SrLaFeTaO6 (Pc, #7)
functional: ML-r²SCAN+U and HSE06
electronic polarizability: 16.2 Å³ per formula unit

Na2Cd(WO4)2 (C2/c, #15)
functional: ML-DFT-r2SCAN
electronic polarizability: 18.4 Å³ per formula unit

Ba2Zr5N8 (Cm, #8)
functional: ML-DFT-r2SCAN
electronic polarizability: 37.7 Å³ per formula unit

Co2PdF9 (C2, #5)
functional: ML-r²SCAN+U and PBEsol+U
electronic polarizability: 19.2 Å³ per formula unit

Y3CaGeSe7 (P63, #173)
functional: ML-DFT-r2SCAN
electronic polarizability: 53.4 Å³ per formula unit

Ra2MnV2O8(OH) (P21/m, #11)
functional: ML-DFT-HSE06
electronic polarizability: 24.1 Å³ per formula unit

Na4ZrIn2Ag4Cl18 (P1, #1)
functional: ML-r²SCAN and r²SCAN+rVV10
electronic polarizability: 63.4 Å³ per formula unit

Bi2Ru4O11 (C2/c, #15)
functional: ML-DFT-r2SCAN
electronic polarizability: 39.9 Å³ per formula unit

AgBS2 (C2/c, #15)
functional: ML-DFT-HSE06
electronic polarizability: 10.4 Å³ per formula unit

SrAgSeF (P4/nmm)
functional: ML-DFT-HSE06
electronic polarizability: 10.9 Å³ per formula unit

RbNa3Cr2Si2O10 (Pca21, #29)
functional: ML-DFT-HSE06
electronic polarizability: 20.9 Å³ per formula unit

Na3Al(CO3)3 (Ama2, #40)
functional: ML-DFT-r2SCAN
electronic polarizability: 12.7 Å³ per formula unit